Properties predicted by machine learning for materials that may not exist:

melt-quenched amorphous Ga–Te–Se (5 at.% Ga, 13 at.% Te and 82 at.% Se)
functional: ML-hybrid DFT (HSE06)
remark: a learned potential made the glass
estimated gap without tail states: 1.77 eV

melt-quenched amorphous In–Te–Se (17 at.% In, 19 at.% Te and 64 at.% Se)
functional: ML-hybrid DFT (HSE06)
remark: a learned potential made the glass
estimated gap without tail states: 1.52 eV

melt-quenched amorphous gallium-silicon-sulfur (10 at.% Ga, 50 at.% Si and 40 at.% S)
functional: ML-r2SCAN+D3
remark: a learned potential made the glass
estimated gap without tail states: 1.81 eV

melt-quenched amorphous germanium-tellurium-selenium (10 at.% Ge, 10 at.% Te and 80 at.% Se)
functional: ML-hybrid DFT (HSE06)
remark: a learned potential made the glass
estimated gap without tail states: 2.06 eV